- RbEuTe<sub>2</sub>O<sub>8</sub> in C2/c, No. 15, absolute temperature 300 K: ML-DFT (r2SCAN) four-phonon scattering as a percentage of all scattering of heat-carrying phonons 8
- SnRh<sub>6</sub>Ge in P4/mmm, No. 123: ML-DFT (r2SCAN) R at λ = 633 nm 66 %
- LiSiAs<sub>6</sub> in Cmce, No. 64: ML-DFT (r2SCAN) total magnetic moment per atom 0.00 μB/atom
- Cs2RbAc3Sn3S12 in Pmm2: ML-r2SCAN+rVV10 m*<sub>DOS</sub> (electrons) 0.5 m₀